Calculated results with some random noise added

At the approximate HSE06 level, substitutional gallium on the zirconium sublattice next to gallium on the zirconium site in monoclinic ZrO2 shows a charge-neutral pair binding energy of 1.67 eV. At the approximate HSE06 level, the In_Si-Sn_Si complex in diamond cubic Si shows a stabilization energy of the pair in In_Si(0) + Sn_Si(0) → In_Si–Sn_Si(0) of 0 eV. At the approximate HSE06 level, a La_Al substitution beside Cl in place of one O atom in α-Al2O3 (space group R-3c) shows a neutral complex dissociation energy of 0.84 eV. At the approximate HSE06 level, the 1NN complex of substitutional O on the N site with substitutional Zn on the Al site in wurtzite AlN (space group P63mc) shows a pair binding energy for a Fermi level at the conduction band's bottom of 0.07 eV.